Estimated by a model fitted to DFT

cubic CdS (100)/cubic VFeSb (110) junction by surrogate r²SCAN+rVV10 => work of separation W_sep 2.16 J m-2
I41/amd TbPO4(110) on R-3m CuInO2(01-12) by surrogate r²SCAN+rVV10 => work of separation W_sep 0.88 J m-2
cubic TiPtSn (110)/cubic Cs2GeF6 (111) junction by surrogate r²SCAN+rVV10 => work of separation W_sep 0.46 J m-2
hexagonal Co (10-10)/hexagonal YGa2 (0001) junction by surrogate r²SCAN+rVV10 => work of separation W_sep 3.16 J m-2